According to ML-r2SCAN+rVV10, bilayer NiI2O6 (remark: this method failed a lab check) has a work of separation of 0.752 J/m².

According to ML-r²SCAN, NH$_{4}$ZnAsSi$_{2}$O$_{8}$ (space group P$\bar{1}$, triclinic) has an estimated band gap of 4.72 eV.

According to ML-r2SCAN with HSE06 band edges, Al$_{Ge}$ in MgGa$_{2}$GeN$_{4}$ (space group I$\bar{4}$2m, tetragonal) (remark: further charges may be stable) has a transition level above valence band (0/-1) of 0.68 eV.

At the ML-r²SCAN level, the La/InP(110) metal-semiconductor junction shows an interface energy of -3.82 J/m².

At the ML-r²SCAN level, ordered Mg$_{0.25}$Zn$_{0.75}$Te (space group P$\bar{4}$3m, cubic) shows a formation energy of -0.67 eV per atom.

At the ML-r²SCAN level, SrGeV2O8 (space group P-3) shows a formation energy of -2.57 eV per atom.

At the ML-r²SCAN level, the (110) surface of NbO2F (space group P4mm) shows an ionization energy of 8.13 eV.

According to ML-r²SCAN, MoAgSi$_{2}$ (space group Pmmn, orthorhombic) has a plasma frequency of 3.53 eV.

According to ML-HSE06, PtSnO4 (space group I-4m2) has an electronic permittivity of 4.77.

According to ML-RPBE, the (103) surface plane of Co$_{3}$Fe$_{2}$BeGe$_{3}$ (space group I4$_{1}$/acd, tetragonal) has an adsorption energy of S by RPBE of -1.67 eV.

According to ML-r²SCAN, amorphous Fe79Ga10W11 (remark: a learned potential made the glass) has a density of 9.37 g/cm³.

According to ML-r2SCAN+rVV10, Pt3Sn(111) on HfGeO4(001) (scheelite structure) (remark: this method failed a lab check) has a work of separation of 0.78 J/m².

At the ML-r²SCAN level, the interchange of one In atom and one Mg atom in NaMg$_{2}$InF$_{8}$ (space group Cmmm, orthorhombic) (charge: 0) shows an energy to exchange two nearby atoms of 0.52 eV.

At the ML-r²SCAN level, amorphous SiO$_{2}$/HfO$_{2}$ with a mixed-oxide dipole layer (50% La, 50% V) (remark: a learned potential made the glass; this method failed a lab check; the HfO2 is largely crystalline) shows a threshold shift of -0.386 V.

At the ML-GW (G0W0 from r2SCAN) level, AgBTeSe (space group P4$_{2}$/m, tetragonal) shows an estimated band gap of 2.30 eV.

According to ML-r2SCAN+rVV10, Mg$_{11}$Be$_{4}$Sn$_{3}$Te$_{12}$Se$_{6}$ (space group P2$_{1}$/m, monoclinic) (remark: without LO-TO splitting) has a highest zone-center phonon of 503 cm⁻¹.

According to ML-DD-r2SCANH with spin-orbit coupling, sodium tetrabromogallate (space group I$\bar{4}$, tetragonal) has an estimated band gap of 6.66 eV.

According to an ML model of the study of adsorption in HSE06 (starting from r2SCAN's structures), the (01$\bar{1}$2) surface plane of Li$_{2}$BaTe$_{2}$ (space group P$\bar{3}$m1, trigonal) has an adsorption energy of H by HSE06 of 1.52 eV.

At the ML model of a learned potential level, AsSbSe glass (atomic ratio As:Sb:Se = 21:23:56) shows a density of 4.79 g/cm³.

According to ML-r2SCAN with hybrid band edges, a-Er$_{0.7}$Sn$_{0.3}$O$_{1.65}$ on GaN (remark: a learned potential made the glass; this method failed a lab check; 4f levels left out) has an electron barrier of 0.29 eV.

At the ML-r2SCAN+rVV10 level, K$_{3}$Al$_{2}$Sb$_{3}$ (space group Cmcm, orthorhombic) shows a hole mass of 0.66 m_e.

According to ML-r2SCAN+rVV10 with HSE06 band edges, the GaAs(110) (F$\bar{4}$3m)/BN(110) (F$\bar{4}$3m) interface has a valence offset (film less substrate) of 2.40 eV.

According to ML-r2SCAN+rVV10, a neutral Se vacancy in Zn2CdSiSe4 (space group Pmn21) (Se-rich) has a formation energy of 2.93 eV.

According to ML-HSE06, Sr$_{3}$Al$_{2}$Se$_{3}$O$_{12}$ (space group C2, monoclinic) has an estimated band gap of 5.64 eV.